# Estimates from a network trained on simulations for real and hypothetical materials

Task: estimate the ML-r²SCAN with HSE06's shift result for amorphous Te62Nb28Ge7Ti3 oxide (remark: a learned potential made the glass; this method failed a lab check).
Answer: predicted Tauc gap energy ET 3.64 eV

Task: estimate the ML-r²SCAN with HSE06's shift result for In–Si–Sb–Te glass (11 at.% In, 17 at.% Si, 52 at.% Sb and 20 at.% Te) (remark: a learned potential made the glass; this method failed a lab check).
Answer: predicted Tauc gap energy ET 0.27 eV